formula, symmetry, case, method, specific surface energy [J/m2]
monoclinic ZrYNaS4, P2/m, (001) surface plane, ML-r²SCAN, 0.3
Sr2Ge4P3, Cmce, (150) surface, ML-r²SCAN, 0.6
orthorhombic CsN2H5, Pnma, (201) surface plane, ML-r²SCAN, 0.1
tetragonal Co3VSi6, P-4c2, (001) surface plane, ML-r²SCAN, 2.0
Nb15OsB16, Cmm2, (010) surface, ML-r²SCAN, 3.3
monoclinic Ir6Ge5, C2/c, (510) surface plane, ML-RPBE, 1.2
SrBa3O4, Pm-3m, (310) surface, ML-LDA, 0.7
cubic InAg2Mg, Fm-3m, (110) surface plane, ML-r²SCAN, 0.8
MgGeBi2, P2/m, (10-2) surface, ML-RPBE, 0.2
tetragonal Be2Pd2CaC, I4/mmm, (110) surface plane, ML-r²SCAN, 1.3
Nb11RhSi24, P1, (010) surface, ML-r²SCAN, 1.9
InNbO4, P21/c, (11-1) surface, ML-r²SCAN, 0.9
hexagonal TiBe2 (titanium diberyllide), P63/mmc, (10-10) surface plane, ML-r²SCAN, 2.6
RbKGe2O3, R-3m, (10-14) surface, ML-r²SCAN, 0.4
Cs2P2S6, Immm, (013) surface, ML-r²SCAN, 0.1
tetragonal Cu3RuLa2Ge4, P-4m2, (001) surface plane, ML-r²SCAN, 1.3